non-crystalline SiO₂-P₂O₅-B₂O₃-Al₂O₃ (molar ratio 50.7:23.9:22.4:3) was studied in ML-r2SCAN+rVV10 (remark: a learned potential made the glass), where its energy of formation ΔE_f equals -2.61 eV per atom.
non-crystalline Hf₀.₉₆La₀.₀₂Al₀.₀₂O₀.₇₉N₀.₇₉ was studied in ML-r2SCAN+rVV10 (remark: a learned potential made the glass), where its energy of formation ΔE_f equals -2.69 eV per atom.
non-crystalline SnO₂-ZnO-SrO (molar ratio 61:20:19) was studied in ML-r2SCAN+rVV10 (remark: a learned potential made the glass), where its energy of formation ΔE_f equals -1.95 eV per atom.
Within ML-r2SCAN+rVV10, amorphous Hf55Y45 oxynitride with 36% N (remark: a learned potential made the glass) is found to have an energy of formation ΔE_f of -3.02 eV per atom.
non-crystalline GeO₂-Al₂O₃ (molar ratio 76.5:23.5) was studied in ML-r2SCAN+rVV10 (remark: a learned potential made the glass), where its energy of formation ΔE_f equals -2.21 eV per atom.
amorphous Ni45Hf27Zr15Al13 oxide was studied in ML-r2SCAN+rVV10 (remark: a learned potential made the glass), where its energy of formation ΔE_f equals -2.95 eV per atom.
non-crystalline B₂O₃-MgO-GeO₂ (molar ratio 36.1:34:29.9) was studied in ML-r2SCAN+rVV10 (remark: a learned potential made the glass), where its energy of formation ΔE_f equals -2.41 eV per atom.
Within ML-r2SCAN+rVV10, amorphous Zn52In40Sn8 oxide (remark: a learned potential made the glass) is found to have an energy of formation ΔE_f of -1.66 eV per atom.
non-crystalline S₄₉Sb₃₇Te₁₄ was studied in ML-r2SCAN+rVV10 (remark: a learned potential made the glass), where its energy of formation ΔE_f equals -0.15 eV per atom.
Within ML-r2SCAN+rVV10, amorphous Si60Al36Zr4 oxide (remark: a learned potential made the glass) is found to have an energy of formation ΔE_f of -3.04 eV per atom.
Within ML-r2SCAN+rVV10, non-crystalline SiO₂-P₂O₅-GeO₂-B₂O₃ (molar ratio 76.4:7.3:11.2:5.1) (remark: a learned potential made the glass) is found to have an energy of formation ΔE_f of -2.70 eV per atom.
Within ML-r2SCAN+rVV10, amorphous C74Sc26 oxynitride with 48% N (remark: a learned potential made the glass) is found to have an energy of formation ΔE_f of -1.76 eV per atom.
Within ML-r2SCAN+rVV10, amorphous La62Zr38 oxide (remark: a learned potential made the glass) is found to have an energy of formation ΔE_f of -3.72 eV per atom.
Within ML-r²SCAN, a-Co₆₉B₁₈Y₁₃ (remark: a learned potential made the glass) is found to have an energy of formation ΔE_f of -0.03 eV per atom.
amorphous Sb45Ge13Te36Se6 was studied in ML-r2SCAN+rVV10 (remark: a learned potential made the glass), where its energy of formation ΔE_f equals 0.04 eV per atom.
non-crystalline In₂O₃-WO₃-SnO₂-ZnO (molar ratio 51.5:34.8:10.6:3) was studied in ML-r2SCAN+rVV10 (remark: a learned potential made the glass), where its energy of formation ΔE_f equals -1.93 eV per atom.